# Learned estimates of DFT results for known or invented materials (not first-principles results)

When amorphous Hf76Au17Al7 oxide is calculated with ML-r2SCAN+rVV10 (remark: a learned potential made the glass), the density (d) is 9.21 g/cm^3.

We ran ML-r2SCAN+rVV10 on amorphous Bi₂O₃-ZrO₂-MgO-B₂O₃ (33.3 mol% Bi₂O₃, 19.9 mol% MgO and 8.5 mol% B₂O₃, balance ZrO₂) (remark: a learned potential made the glass) and found that its density (d) is 6.77 g/cm^3.

We ran ML-r2SCAN+rVV10 on amorphous La₂O₃-SiO₂-Al₂O₃ (29.1 mol% SiO₂ and 12 mol% Al₂O₃, balance La₂O₃) (remark: a learned potential made the glass) and found that its density (d) is 5.45 g/cm^3.

When amorphous Te₃₈In₂₆Ge₂₂As₁₄ is calculated with ML-r2SCAN+rVV10 (remark: a learned potential made the glass), the density (d) is 5.75 g/cm^3.

We ran ML-r2SCAN+rVV10 on amorphous La67Zr33 oxynitride with 40% N (remark: a learned potential made the glass) and found that its density (d) is 5.93 g/cm^3.

When amorphous Zr₀.₈₈Zn₀.₁₂OxNy (N/(N+O) = 0.21) is calculated with ML-r2SCAN+rVV10 (remark: a learned potential made the glass), the density (d) is 5.58 g/cm^3.

We ran ML-r2SCAN on Co₇₃Fe₂₀P₇ glass (remark: a learned potential made the glass) and found that its density (d) is 8.36 g/cm^3.

We ran ML-r2SCAN+rVV10 on amorphous Se₈₁Sb₁₁In₈ (remark: a learned potential made the glass) and found that its density (d) is 4.79 g/cm^3.

When amorphous Sn63Mg27In10 oxide is calculated with ML-r2SCAN+rVV10 (remark: a learned potential made the glass), the density (d) is 5.97 g/cm^3.

When Co₅₂Cu₁₈Hf₁₅B₁₅ glass is calculated with ML-r2SCAN (remark: a learned potential made the glass), the density (d) is 10.09 g/cm^3.

When Ni₄₇B₃₁Co₂₂ glass is calculated with ML-r2SCAN (remark: a learned potential made the glass), the density (d) is 8.05 g/cm^3.

We ran ML-r2SCAN+rVV10 on amorphous Ge17As12Se71 (remark: a learned potential made the glass) and found that its density (d) is 4.20 g/cm^3.

When Zr₃₀Co₂₆P₂₆Fe₁₈ glass is calculated with ML-r2SCAN (remark: a learned potential made the glass), the density (d) is 6.88 g/cm^3.

We ran ML-r2SCAN+rVV10 on amorphous Al₂O₃-MgO-TiO₂ (33.3 mol% Al₂O₃ and 10.7 mol% TiO₂, balance MgO) (remark: a learned potential made the glass) and found that its density (d) is 3.09 g/cm^3.

We ran ML-r2SCAN+rVV10 on amorphous Te₄₅As₄₀Ga₁₅ (remark: a learned potential made the glass) and found that its density (d) is 5.24 g/cm^3.

We ran ML-r2SCAN on Ni₇₂P₁₂Co₈B₈ glass (remark: a learned potential made the glass) and found that its density (d) is 8.26 g/cm^3.

When amorphous HfO₂-Na₂O (32.5 mol% Na₂O, balance HfO₂) is calculated with ML-r2SCAN+rVV10 (remark: a learned potential made the glass), the density (d) is 6.63 g/cm^3.

We ran ML-r2SCAN+rVV10 on amorphous Hf₀.₈₁La₀.₁₉OxNy (N/(N+O) = 0.23) (remark: a learned potential made the glass) and found that its density (d) is 8.99 g/cm^3.

When amorphous Ni45Si40P15 oxide is calculated with ML-r2SCAN+rVV10 (remark: a learned potential made the glass), the density (d) is 3.22 g/cm^3.

When amorphous Zn₀.₄₉In₀.₃₂Sn₀.₁₉O₁.₃₅ is calculated with ML-r2SCAN+rVV10 (remark: a learned potential made the glass), the density (d) is 6.34 g/cm^3.

When amorphous ZnO-SiO₂-SnO₂ (19 mol% SiO₂ and 16 mol% SnO₂, balance ZnO) is calculated with ML-r2SCAN+rVV10 (remark: a learned potential made the glass), the density (d) is 5.12 g/cm^3.

We ran ML-r2SCAN+rVV10 on amorphous Se₅₇Pd₃₉Si₄ (remark: a learned potential made the glass) and found that its density (d) is 6.09 g/cm^3.

We ran ML-r2SCAN+rVV10 on amorphous Zr₅₀Ge₃₃Sb₁₇ (remark: a learned potential made the glass) and found that its density (d) is 6.58 g/cm^3.

We ran ML-r2SCAN+rVV10 on amorphous Nb44Hf29Y21Zr6 oxide (remark: a learned potential made the glass) and found that its density (d) is 6.13 g/cm^3.